| Compound | Symmetry | Case | Theory | Remark | Result |
|---|---|---|---|---|---|
| B4Pt2Sr3 | #12 | - | ML-HSE | - | predicted band gap 0.00 eV |
| amorphous As oxynitride with 12% N | - | - | ML-r²SCAN | a learned potential made the glass | formation energy -1.60 eV/atom |
| film of NiAs2 on InP(110) | - | - | ML-r²SCAN | - | interface energy 0.93 J/m² |
| Fm-3m Ar(100) on P-1 Fe3Al2Si3(001) | - | - | ML-r2SCAN+rVV10 with HSE06 band edges | - | valence offset (film less substrate) -6.50 eV |
| K(110) on Si2N2O(110) (sinoite structure) | - | - | ML-r2SCAN+rVV10 with HSE06 band edges | - | electron barrier 3.06 eV |
| Sc4Si3 | #220 | - | ML-r2SCAN+rVV10 | - | formation energy -0.83 eV per atom |
| melt-quenched amorphous hafnium aluminum zirconium oxide (Hf0.54Al0.32Zr0.14O1.84) | - | - | ML-r2SCAN+rVV10 | a learned potential made the glass | formation energy -3.58 eV/atom |
| film of YZn12 on GaN(0001) | - | - | ML-r²SCAN | - | interface energy 1.28 J/m² |
| Au12Cs9GaRb2 | #229 | - | ML-r²SCAN | - | predicted band gap 0.59 eV |
| MnO7P2Sr | #14 | temperature: 300 K | ML-r²SCAN | - | isotopically pure lattice thermal conductivity 1.99 W/(m K) |
| ordered Cs0.875K0.125PrSe2 | #15 | - | ML-r2SCAN+rVV10 | - | shear modulus 20.4 GPa |
| melt-quenched amorphous tantalum silicon zirconium oxide (Ta0.69Si0.18Zr0.13O2.345) | - | - | ML-r2SCAN with HSE06's shift | a learned potential made the glass; this method failed a lab check | predicted Tauc gap 4.83 eV |
| amorphous Zn56Si32W12 oxide | - | - | ML-r2SCAN+rVV10 | a learned potential made the glass | density 4.65 g/cm³ |
| BeCdTe4Zn2 | #61 | - | ML-r2SCAN+rVV10 | - | electron effective mass 0.253 electron masses |
| AgBHg2S4 | #31 | sulfur on the mercury site, defect formation energy minimized over growth conditions | ML-r2SCAN with HSE06 band edges | further charges may be stable | formation energy with Fermi level in mid gap 1.42 eV |
| NbS on ZnS(110) | - | - | ML-r²SCAN | - | interface energy 0.37 J/m² |
| Al2As4SiZn | #121 | - | ML-r²SCAN | without LO-TO splitting | highest zone-center phonon 414 cm⁻¹ |
| Pd(110)–MoSi2N4 monolayer interface | - | - | ML-r2SCAN+rVV10 with HSE06 band edges | this method failed a lab check | electron barrier 0.45 eV |
| Ta2O5-SiO2-ZrO2 glass (molar ratio 46:39.4:14.6) | - | - | ML-r2SCAN+rVV10 | a learned potential made the glass | formation energy -3.06 eV/atom |
| Al3Hf2O18ThV3 | #22 | - | ML-r²SCAN | - | predicted band gap 3.12 eV |
| Al2B4BaO10 | #14 | aluminum on the barium site | ML-r2SCAN with HSE06 band edges | further charges may be stable | transition level above valence band (+1/0) 4.48 eV |
| interface of Sr0.5Pb0.5Hf0.5Ge0.5O3 with K0.5Ag0.5Ta0.25Nb0.75O3, pseudomorphic on SrTiO3(001) | - | - | an ML model of a dielectric-dependent hybrid + SOC | this method failed a lab check | hole barrier from the first layer into the second 0.49 eV |
| Sc | #229 | dilute solid solution of manganese | ML-r²SCAN | - | heat of solution from its element 0.19 eV |
| Cu23MnO24 | #2 | - | ML-r2SCAN+U | - | electron effective mass 3.6 electron masses |
| melt-quenched amorphous silicon magnesium titanium oxide (Si0.65Mg0.31Ti0.04O1.69) | - | - | ML-HSE | a learned potential made the glass | predicted gap with tail states 4.72 eV |
| FeSn2 | #62 | (100) surface plane | an ML model of the study of adsorption in HSE06 (starting from r2SCAN's structures) | - | adsorption energy of CO by HSE06 -1.07 eV |
| FeP4 | #15 | hydrogen interstitial defect | an ML model of the study of a defect (r2SCAN, against HSE06's band edges) | further charges may be stable | defect's formation energy in mid-gap, under the growth that favours it 1.57 eV |
| Ge2N4Zr | #164 | (0001) surface plane | ML-r²SCAN | - | ionization energy 6.83 eV |
| AgHg2Mg4O9V | #148 | (2-1-13) surface plane | ML-r²SCAN | - | surface energy 0.74 J/m² |
| ordered Ge0.5Si0.5 | #216 | boron incorporated on the silicon sublattice | ML-HSE | further charges may be stable | transition level above valence band (0/-1) 0.03 eV |
| Cl9Fr3Li2Pu | #164 | - | ML-r2SCAN+rVV10 | - | hole mass 3.7 m_e |
| Cu | #194 | dilute solid solution of manganese | ML-r²SCAN | - | heat of solution from its element 0.17 eV |